These calculated values have been blurred a little, so none is exact

| formula | space group | case | functional | result |
|---|---|---|---|---|
| wurtzite GaN | - | one O atom in place of a host N atom paired with the C_Ga substitutional defect at nearest-neighbour distance | approximate HSE06 | reaction energy gain for C_Ga(+1) + O_N(+1) + e⁻ → C_Ga–O_N(+1) 1.88 eV |
| zinc-blende AlAs | F-43m | C on As's site next to O on As's site | approximate HSE06 | binding energy (positive if they attract) (between neutral defects) 1.77 eV |
| wurtzite AlN | P63mc | Be on Al's site next to Hf on Al's site | approximate HSE06 | defect-pair binding energy for Be_Al(0) + Hf_Al(+1) → Be_Al–Hf_Al(+1) 0.01 eV |
| 4H-SiC | - | As_Si-V_C complex | approximate HSE06 | binding energy (positive if they attract) (As_Si(+1) + v_C(0) → As_Si–v_C(+1)) 1.3 eV |